Values estimated by a neural network for materials that may not exist.

crystal & functional & density [g/cm^3] \\
\hline
amorphous Ga–Ge–As–Te–Se (10 at.% Ga, 17 at.% Ge, 5 at.% As, 32 at.% Te and 36 at.% Se) & an ML model of a learned potential & 4.81 \\
amorphous Si$_{0.47}$Sr$_{0.25}$Sc$_{0.15}$Al$_{0.13}$O$_{x}$ & an ML model of a learned potential & 3.18 \\
amorphous Ge–Si–Te–Se (25 at.% Ge, 13 at.% Si, 42 at.% Te and 20 at.% Se) & an ML model of a learned potential & 4.56 \\
amorphous SiLaAlO$_{x}$ (Si:La:Al = 76:15:9) & an ML model of a learned potential & 2.86 \\